Surrogate-model predictions

Calculations on orthorhombic TlAgTe(100) on top of hexagonal LiO(10-10) with surrogate r2SCAN+rVV10 yield a work of separation of 0.5 J/m².

Calculations on tetragonal Hf3Si2(100) on top of tetragonal Si3Ge(112) [diamond structure (110)] with surrogate r2SCAN+rVV10 (remark: this method failed a lab check: work of separation) yield a work of separation of 3.2 J/m².